A fitted model's guesses (not calculations)

Q: What does ML-r²SCAN give for Sm9Mg6Al2Cu3Pd3 (Pnma)?
A: The plasma frequency is 1.9 eV.

Q: What does an ML model of a dielectric-dependent hybrid + spin-orbit coupling give for LaGaO3/PbZrO3 on YLuO3(001) (remark: this method failed a lab check)?
A: The hole barrier from the first layer into the second is -0.8 eV.

Q: What does ML-r²SCAN give for LiBa3LaSi2N6 (Cc)?
A: The hole mass is 2.4 m_e.

Q: What does ML-r²SCAN give for Zr4C2Ge (Cmcm)?
A: The estimated band gap is 0.0 eV.

Task: estimate the ML-r²SCAN result for Au in the Ru matrix (T = 550 K).
Answer: free energy of segregation to grain boundaries -0.7 eV

Task: estimate the ML-HSE06 + spin-orbit coupling result for GaP0.25Sb0.75/Al0.3125Ga0.6875As0.625Sb0.375 on GaAs(001) (remark: this method failed a lab check).
Answer: hole barrier from the first layer into the second 0.4 eV

Task: estimate the ML-r²SCAN result for K2Zn3S4 (P2/c).
Answer: formation energy -1.1 eV per atom

Q: What does ML-HSE06 + spin-orbit coupling give for ZnTe/GaP0.0625Sb0.9375 on InAs(110) (remark: this method failed a lab check)?
A: The electron barrier from the first layer into the second is -0.7 eV.

Q: What does ML-r²SCAN with HSE06 band edges give for aluminum nitride (0001) contacted by Hf2Pd (remark: this method failed a lab check)?
A: The electron barrier is 2.9 eV.

Q: What does ML-HSE06 give for a Cl_S center in Na2MnGeS4 (I-4) (remark: further charges may be stable)?
A: The transition level above valence band (+1/0) is 1.8 eV.

Task: estimate the ML-r²SCAN result for Lu9SSn2 (P4/mmm).
Answer: shear modulus 39 GPa

Task: estimate the ML model of a dielectric-dependent hybrid + spin-orbit coupling result for BaTiO3/KNb0.5Sb0.5O3 on PrScO3(001) (remark: this method failed a lab check).
Answer: hole barrier from the first layer into the second 0.5 eV

Q: What does ML-r²SCAN+rVV10 give for amorphous Al81Ni19 oxide (remark: a learned potential made the glass)?
A: The density is 3.5 g/cm³.

Q: What does ML-r²SCAN+rVV10 give for amorphous As17Se20Te63 (remark: a learned potential made the glass)?
A: The Young's modulus is 18 GPa.

Q: What does ML-r²SCAN+U give for ZnNiGeO4 (Imma)?
A: The mean electron effective mass is 0.3 electron masses.

Task: estimate the ML-r²SCAN+rVV10 with HSE06 band edges result for AgMg(110) on a fluorite-structured thorium dioxide (110) substrate.
Answer: electron barrier 2.3 eV